Estimates, from a fitted model

ML-estimated room-temperature thermal conductivity [W m⁻¹ K⁻¹]
Ba3CO5: 1.65
Al5Bi3O12: 5.4
ZrNiRu: 11.2
Mg8SiSn3: 3.84
cubic CTe2 (Pa-3): 4.06
Cd2Ge: 12.1
Ce(SbS2)3: 0.83
Lu2Pt2O7: 6.1
Al0.06In0.94As: 9.8
Tb1.9Dy0.1Se3: 1.06
Ca1.004Mg0.982Mn0.003Fe0.0055Co0.0055C2O6: 5.6
TiSr4Cd3P6: 1.29
Ni(BC)2: 35.9
BeCr0.04Al1.96O4: 25.2
orthorhombic NiSiN2 (Pna21): 21.7
cubic Si0.93Sn0.07 (Fd-3m): 33.3
CaMn3Br6Cl2: 0.95
rhombohedral PbZr0.99Ti0.01O3 (R3c): 1.92
SnSe3: 1.53
Ca0.3Ba0.7SrGa4O8: 2.88
YbMg2As2: 3.57
K2RbI3: 1.46
In0.76Ga0.24N: 31.8
CrSb3Se16Tl18: 0.301
As12Fe4Gd: 3.26
AuI3: 0.71
orthorhombic CuBiPd2S (Cmcm): 2.93
tetragonal LaSbSe2S (P4/nmm): 1.02
TmZnGeP3: 3.69
Be2SnS4: 3.66
GaSb0.99P0.01: 19.1
CeGaO3: 4.44